# Approximate values from a learned model for real and hypothetical materials

Crystal	Symmetry	Functional	Mean linear thermal expansion at 300 K [ppm/K]
tetragonal Sr3GeO5	I4/mcm, tetragonal	ML-DFT-r2SCAN	13.8